## monoclinic Zn3La(CN2)2F5 (No. 8), interstitial fluorine diffusion, ion charge: -1, path: the easiest
ML-HSE06 on a learned potential's paths results
diffusion energy barrier: 0.33 eV

## Li3InGa20S32 (I-42m)
ML-HSE06 results
estimated bandgap: 1.99 eV

## triclinic Pr2TeSeBrCl (No. 2)
ML-r2SCAN+rVV10 results
remark: 4f levels left out
estimated bandgap: 1.76 eV

## orthorhombic SbVO5 (No. 62), (1 0 3) surface
ML-r2SCAN results
VBM depth below vacuum: 8.38 eV

## Ba (110) in contact with orthorhombic perovskite-structured NaTaO3 (010)
ML-r2SCAN+rVV10 results
remark: this method failed a lab check
work of separation: 1.11 J m⁻²

## trigonal BiZr2Te3I (No. 156)
ML-r2SCAN+D4 results
bulk modulus B: 24.9 GPa

## tetragonal Ba5Y8Zn4Te21 (No. 87)
ML-r2SCAN results
conduction-band effective mass: 0.51 m_e

## Ag (001) in contact with olivine-structured Mg2SiO4 (100)
ML-r2SCAN+rVV10 results
remark: this method failed a lab check
work of separation: 0.80 J m⁻²